* In$_{0.3125}$Ga$_{0.6875}$As$_{0.0625}$Sb$_{0.9375}$/Al$_{0.375}$Ga$_{0.625}$Sb heterojunction (substrate: InP(001)): ML-HSE06 + SOC (remark: this method failed a lab check) valence band offset ΔE$_v$ (positive if lower in the second layer) 0.24 eV
* LiTlZnTe$_2$ (lithium thallium zinc telluride) [C2/m]: ML-r2SCAN and r2SCAN+rVV10 ε$_{inf}$ 8.1
* MgScTiS$_4$ (magnesium scandium titanium sulfide) [Imma], temperature: 300: ML-r²SCAN average LTC at 300 K excluding isotope scattering, from r2SCAN Boltzmann transport calculations 8.4 W/m-K
* Ta$_3$Nb on a-Al$_2$O$_3$: ML-r²SCAN (remark: a learned potential made the glass) unrelaxed work of separation 3.08 J/m²
* Lu3Ni2Al3 [Cmcm]: ML-r²SCAN K$_0$ 91 GPa
* KCa5Ti4NbVN12 [P4mm]: ML-r²SCAN estimated energy band gap 0.00 eV
* TiC (100)/1L HfSe$_2$ contact: ML-r2SCAN+rVV10 with HSE06 band edges (remark: this method failed a lab check) n-SBH 0.24 eV
* La$_3$Mg$_4$TiN$_7$ (lanthanum magnesium titanium nitride) [P3m1], neutral vacant N site, N-rich: ML-r²SCAN defect formation enthalpy ΔH$_f$ 2.99 eV
* Ag(111) on K-ended KMgF3(001) (cubic perovskite structure): ML-r2SCAN+rVV10 (remark: this method failed a lab check) work of separation W$_{sep}$ 0.30 J/m²
* 30.9Al$_2$O$_3$-56.1SiO$_2$-12.9Nb$_2$O$_5$ glass (mol%): ML-r²SCAN (remark: a learned potential made the glass) static relative permittivity ε$_r$ 7.15
* Cu$_3$Au (111)/1L phosphorene contact: ML-r2SCAN+rVV10 unrelaxed work of separation W$_{sep}$ 1.22 J/m²
* RbHf6O2(CN2)3F15 [Cm]: ML-r2SCANh (remark: without LO-TO splitting) ω$_{max}$(Γ) 2376 cm-1
* Ba on AlGaN$_2$ (0001): ML-r²SCAN areal energy density of the interface 0.81 J/m²
* 78.8GeO$_2$-17.6SnO$_2$-3.6In$_2$O$_3$ glass (mol%): ML-r2SCAN+rVV10 (remark: a learned potential made the glass) formation energy E$_f$ -1.69 eV/atom
* Rh$_2$Ge on SiGe (110): ML-r2SCAN with HSE06 band edges (remark: this method failed a lab check) n-SBH 0.76 eV
* Fe2IrPt [I4/mmm]: ML-PBEsol electron-phonon resistivity at 300 K 14.3 μΩ-cm